Estimates, from a fitted model

# ML-estimated melting point [K]; ML-estimated mean atomic volume [Å³]; ML-estimated Young's modulus E [GPa]; ML-estimated thermal conductivity [W/(m K)]; ML-estimated Debye temperature [K]
Zr4Lu2O11 | 2620 12.2 230 2.95 500
Ni5H3 | 1194 7.3 200 42.9 500
ZrGe | 2258 18.6 190 16.2 420
PrO6 (Pm-3m) | 692 15.0 40 1.72 250
GaAg3SBr4 | 706 27 22 0.253 140
LiH4Cl5 | 254 18.2 15 1.27 220
Ir0.92Cd0.08Ni3 | 1688 11.9 260 47.0 390
Co5P | 1433 11.1 210 12.9 420
CeAg8O6 | 1176 15.2 53 0.94 200
ScBi | 1947 27 90 22.9 220
P2PbBr2Cl6 | 390 29 17 0.55 140
SnRu3I4Cl12 | 506 29 19 0.89 140
NbBe3 | 2086 10.5 300 51 740
Nb0.75Sb0.25F5 | 402 15.2 26 1.21 230
Ru8Ti9Pr26 | 1011 27 50 0.85 160
SnCa3Na3H13 | 801 12.4 49 2.27 430
SmO3 | 1599 12.8 130 2.44 370
Pt2In3Li3K4Cl24 | 650 26 20 0.67 170
Ge0.69Sn0.31O2 | 1643 10.4 290 28.8 630
LuNi2Si | 1712 14.5 180 14.6 360
C3H5Cl2OBr (P21/c) | 303 14.0 11 1.21 190
PZn | 1174 17.5 120 3.11 380
Rb8CeO6 (R-3) | 1089 23 41 1.16 210
P2Te2Se | 648 26 47 1.36 200
Tb2Rb3F9 | 1223 18.2 46 1.55 250
HoCu0.396S0.594O0.006 | 1738 21 120 12.4 280
LiSb | 800 22 37 6.8 220
Mn2Ca2H3I4Br | 946 26 32 1.43 180
NaSbCS | 747 23 23 2.04 190
IF3 (iodine trifluoride) | 355 17.3 23 1.14 170
Br2EuI2Sr | 963 35 30 0.69 150
ScK3Br6 | 919 34 19 0.86 160